{"compound": "Mg5In2Zn", "space_group": "I4/mcm", "system": "(001) surface", "method": "ML-LDA", "surface energy [J/m²]": 0.70}